## BaY2Ti3O10 (C2/c)
ML-DFT (r2SCAN) results
mean electron effective mass: 1.00 electron masses

## HfTi2Se2O10 (P-62c)
ML-DFT (r2SCAN) results
mean electron effective mass: 3.4 electron masses

## Sr3Y2ScAg3Te6Se3 (P63mc)
ML-r2SCAN+rVV10 results
mean electron effective mass: 0.94 electron masses

## CaSc21Ga9N30 (P1)
ML-DFT (r2SCAN) results
mean electron effective mass: 1.60 electron masses

## Cs7SiAs7S15 (P1)
ML-r2SCAN+rVV10 results
mean electron effective mass: 2.13 electron masses

## Cs3U2SeCl10 (I4/mmm)
ML-r2SCAN+U results
mean electron effective mass: 10.2 electron masses

## Rb2LiScI6 (P-3m1)
ML-r2SCAN+U+rVV10 results
mean electron effective mass: 2.67 electron masses

## TlNaCaF6 (P42nm)
ML-DFT (r2SCAN) results
mean electron effective mass: 0.86 electron masses

## RaMn2Sb2 (I4/mmm)
ML-r2SCAN+rVV10 results
mean electron effective mass: 0.44 electron masses

## LiCuZnGeO4 (Pc)
ML-r2SCAN+rVV10 results
mean electron effective mass: 0.40 electron masses

## Cs8MoW3Cl24 (C2/m)
ML-r2SCAN+U+rVV10 results
mean electron effective mass: 10.2 electron masses

## Cu2SiO3 (I4/mmm)
ML-DFT (r2SCAN) results
mean electron effective mass: 0.70 electron masses

## K4Ti2(PO4)F9 (P21/c)
ML-DFT (r2SCAN) results
mean electron effective mass: 44 electron masses

## Cu2CoSeO6 (P-1)
ML-r2SCAN+U results
mean electron effective mass: 4.5 electron masses

## Na2ScInS4 (R-3m)
ML-DFT (r2SCAN) results
mean electron effective mass: 0.72 electron masses

## Al3Ag7Bi3Te12PS (C2/c)
ML-r2SCAN+rVV10 results
mean electron effective mass: 0.58 electron masses

## Na3Y2MoO6 (C2/m)
ML-r2SCAN+U results
mean electron effective mass: 1.25 electron masses

## C24H16N2 (Cm)
ML-DFT (r2SCAN) results
mean electron effective mass: 4.4 electron masses

## C5H7Br2ClN2O (P21/c)
ML-DFT (r2SCAN) results
mean electron effective mass: 5.6 electron masses

## Li2CuVSe4 (P-42m)
ML-DFT (r2SCAN) results
mean electron effective mass: 3.8 electron masses

## khibinskite (K2ZrSi2O7)
ML-DFT (r2SCAN) results
mean electron effective mass: 1.96 electron masses

## Ba3SrMg2W2O12 (R3m)
ML-DFT (r2SCAN) results
mean electron effective mass: 1.42 electron masses

## Ru(SeO4)2 (C2/m)
ML-r2SCAN+rVV10 results
mean electron effective mass: 8.6 electron masses

## LaAg3F12 (P-1)
ML-DFT (r2SCAN) results
mean electron effective mass: 6.8 electron masses

## CeNF (P4/nmm)
ML-DFT (r2SCAN) results
mean electron effective mass: 18.8 electron masses

## InH2Br5 (P1)
ML-r2SCAN+rVV10 results
mean electron effective mass: 0.58 electron masses

## Ag3InF8 (P1)
ML-DFT (r2SCAN) results
mean electron effective mass: 5.4 electron masses

## NaCa2NpO6 (R3)
ML-DFT (r2SCAN) results
mean electron effective mass: 46 electron masses

## RbTa(AsO4)2 (C2/m)
ML-DFT (r2SCAN) results
mean electron effective mass: 1.09 electron masses

## PtH2Cl6 (C2/c)
ML-r2SCAN+rVV10 results
mean electron effective mass: 2.72 electron masses

## Ca2Ag2US6 (C2/m)
ML-DFT (r2SCAN) results
mean electron effective mass: 19.6 electron masses

## K3RbBiAu3Se16 (C2/c)
ML-r2SCAN+rVV10 results
mean electron effective mass: 0.80 electron masses